Neural-network predictions for materials that may not exist

GaSb0.6875As0.3125/AlAs heterostructure, (001) orientation, at the in-plane lattice constant of GaSb | ML-HSE06 + SOC (remark: this method failed a lab check) | conduction band offset ΔE_c (positive if lower in the first layer) 0.19 eV